Surrogate-model predictions

Crystal  Case  Functional  Binding energy of the complex (positive = bound) for La_Mo (q = 0) + V_Mo (q = 0) → (La_Mo–V_Mo) (q = 0) [eV]
2H-molybdenum disulfide  vacancy–lanthanum complex (VMo–LaMo)  ML-HSE  2.28